{"formula": "SiB3(100) with a SnSe(100) [Pnma] overlayer, coincidence cell 2", "xc": "ML-r2SCAN+rVV10 with HSE06 band edges", "VBM of the film relative to the substrate [eV]": 0.62}
{"formula": "Ba3Al4O9", "sg": "P-1, No. 2", "case": "point defect Si_Al, under the most favorable growth conditions for the defect", "xc": "ML-r2SCAN with HSE06 band edges", "remark": "further charges may be stable", "formation energy for EF in the middle of the band gap [eV]": -0.90}
{"formula": "ordered Na1.5Li2.5Sb", "sg": "P-3m1, No. 164", "xc": "ML-PBEsol", "modulus of rigidity [GPa]": 10.5}
{"formula": "Sc2ZnSn2", "sg": "P4/mbm, No. 127", "xc": "ML-r²SCAN", "modulus of rigidity [GPa]": 37.1}
{"formula": "LiCl(100) on ZnSe(100)", "xc": "ML-r2SCAN+rVV10", "remark": "this method failed a lab check", "work of separation (WoS) [J/m^2]": 0.35}
{"formula": "Y3CuGeSe7", "sg": "P6_3, No. 173", "case": "point defect Sc_Y", "xc": "ML-HSE06", "remark": "further charges may be stable", "trap level Et − Ev (-/0) [eV]": 2.13}
{"formula": "Ni3Pt5 (111) surface", "sg": "Cmmm, No. 65", "xc": "ML-r²SCAN", "E_vac − EF [eV]": 4.88}
{"formula": "high-pressure hexagonal Li2CO3", "case": "Li vacancy hopping, ion charge: 3, path: the easiest", "xc": "ML-r2SCAN on a learned potential's paths", "migration barrier [eV]": 0.40}
{"formula": "GaN/CdZnO (Cd fraction 0.25) interface, (10−10) orientation, at the in-plane lattice constant of In0.0625Al0.9375N", "xc": "ML-HSE06+SOC", "remark": "this method failed a lab check", "CBM of the second layer relative to the first layer [eV]": -0.92}
{"formula": "BaMoO4", "sg": "C2/c, No. 15", "case": "temp. 300 K", "xc": "ML-r²SCAN", "isotopically pure lattice thermal conductivity [W/m-K]": 1.66}
{"formula": "Ru contact on CdSe(0001)", "xc": "ML-r²SCAN", "specific interfacial energy [J/m^2]": 1.45}
{"formula": "ThSi", "sg": "Cmcm, No. 63", "case": "Si_i migration, path: the easiest", "xc": "ML-r2SCAN on a learned potential's paths", "migration barrier [eV]": 0.77}
{"formula": "NaZrNS", "sg": "P4/nmm, No. 129", "xc": "ML-r²SCAN", "formation energy per atom [eV/atom]": -1.62}
{"formula": "NaZnSnPS", "sg": "Cmcm", "xc": "ML-r2SCAN+rVV10", "bulk modulus [GPa]": 42.5}
{"formula": "Mg2Ni3O8", "sg": "C2/m, No. 12", "xc": "ML-r2SCANh", "formation energy per atom [eV/atom]": -1.52}
{"formula": "bilayer SbAgP2Se6", "xc": "ML-r2SCAN+rVV10", "remark": "this method failed a lab check", "reversible work of separation per unit interface area [J/m^2]": 0.268}
{"formula": "non-crystalline Si0.33Al0.34Sr0.24Ti0.09O1.59", "xc": "an ML model of a learned potential", "mass density ρm [g/cm³]": 3.11}
{"formula": "BaGe(AsO4)2", "sg": "C2/m, No. 12", "xc": "ML-r²SCAN", "effective mass of holes [m0]": 2.35}
{"formula": "LiBrF6", "sg": "C2/m, No. 12", "case": "point defect Br_i", "xc": "ML-r2SCAN with HSE06 band edges", "remark": "further charges may be stable", "trap level Et − Ev (-/0) [eV]": 3.64}
{"formula": "Fe10Ni3O4F28", "sg": "P2_1, No. 4", "xc": "ML-r2SCAN+U", "electron effective mass m* [m0]": 21.8}
{"formula": "SiO2 with a crystalline Ru3Zr metal gate", "xc": "ML-r²SCAN", "remark": "a learned potential made the glass", "unrelaxed interfacial separation energy per unit area [J/m^2]": 2.11}
{"formula": "CrAl4Si2", "sg": "Cmcm", "case": "(001) surface", "xc": "ML-RPBE", "RPBE adsorption energy of O [eV]": -1.56}
{"formula": "Ca5Ti2N6 (112) surface", "sg": "C2/m, No. 12", "case": "from the bulk band edges", "xc": "ML-r²SCAN", "ionisation energy [eV]": 2.68}
{"formula": "film of TiAlN2(001) [rock salt (100)] on SrTiO3(100)", "xc": "ML-r2SCAN+rVV10 with HSE06 band edges", "remark": "this method failed a lab check", "Schottky barrier height for electrons [eV]": 0.17}